Rough figures, taken from calculations and perturbed at random.

Evaluating the ΔEv (In0.3125Ga0.6875P relative to AlAs0.125P0.875) for an InGaP (In fraction 0.3125)/AlAsP (P fraction 0.875) heterostructure on a (001) AlAs0.625P0.375 substrate with approximate HSE06 with spin–orbit coupling gives about 0.54 eV.
Next is an InAsP (P fraction 0.25)/In0.875Ga0.125As0.6875P0.3125 heterostructure on a (001) GaSb substrate, where approximate HSE06 with spin–orbit coupling puts the ΔEv (InAs0.75P0.25 relative to In0.875Ga0.125As0.6875P0.3125) at -0.01 eV.
Based on approximate HSE06 with spin–orbit coupling, the ΔEv (InAs relative to AlAs0.5Sb0.5) for an InAs/AlAsSb (Sb fraction 0.5) heterostructure on a (001) GaSb substrate is estimated at 0.07 eV.
We report the approximate HSE06 with spin–orbit coupling ΔEv (ZnO relative to Mg0.125Cd0.0625Zn0.8125O) for a ZnO/Mg0.125Cd0.0625Zn0.8125O heterostructure on a (10−10) GaN substrate (remark: this method failed a lab check: barrier for holes) as 0.17 eV.
The approximate HSE06 with spin–orbit coupling number for the ΔEv (InP relative to In0.9375Al0.0625As0.1875P0.8125) of an InP/In0.9375Al0.0625As0.1875P0.8125 heterostructure on a (110) InAs substrate is about -0.2 eV.
Approximate HSE06 with spin–orbit coupling puts the ΔEv (Al0.8125Ga0.1875N relative to Al0.9375Ga0.0625N) for an AlGaN (Al fraction 0.8125)/AlGaN (Al fraction 0.9375) heterostructure on a (0001) AlN substrate (remark: this method failed a lab check: barrier for holes) at about -0.02 eV.
Method: approximate HSE06 with spin–orbit coupling; property: ΔEv (GaAs0.8125P0.1875 relative to Al0.375Ga0.625As0.875P0.125); structure: a GaAsP (P fraction 0.1875)/Al0.375Ga0.625As0.875P0.125 heterostructure on a (001) GaAs0.875Sb0.125 substrate; value: 0.11 eV.
With approximate HSE06 with spin–orbit coupling, the ΔEv (Zn0.875Mg0.125Se0.6875Te0.3125 relative to AlP0.25Sb0.75) for a Zn0.875Mg0.125Se0.6875Te0.3125/AlPSb (Sb fraction 0.75) heterostructure on a (110) InP substrate is -1.30 eV.
For an In0.75Al0.125Ga0.125P/GaAs heterostructure on a (001) GaAs substrate, approximate HSE06 with spin–orbit coupling gives the ΔEv (In0.75Al0.125Ga0.125P relative to GaAs) as -0.47 eV.
Approximate HSE06 with spin–orbit coupling puts the ΔEv (Mg0.25Zn0.75O relative to Mg0.125Zn0.875O) for a MgZnO (Mg fraction 0.25)/MgZnO (Mg fraction 0.125) heterostructure on a (0001) Mg0.375Zn0.625O substrate (remark: this method failed a lab check: barrier for holes) at -0.2 eV.
The approximate HSE06 with spin–orbit coupling number for the ΔEv (ZnTe relative to InAs0.4375P0.5625) of a ZnTe/InAsP (P fraction 0.5625) heterostructure on a (110) GaSb substrate is 0.0 eV.
For the ΔEv (In0.5Al0.5As relative to In0.875Ga0.125P) for In0.5Al0.5As/In0.875Ga0.125P on InP(001), the approximate HSE06 with spin–orbit coupling value is 0.09 eV.
In the approximate HSE06 with spin–orbit coupling description of Si0.75Ge0.15625Sn0.09375/Si0.46875Ge0.53125 on Si0.75Ge0.25(110), the ΔEv (Si0.75Ge0.15625Sn0.09375 relative to Si0.46875Ge0.53125) is about 0.08 eV.
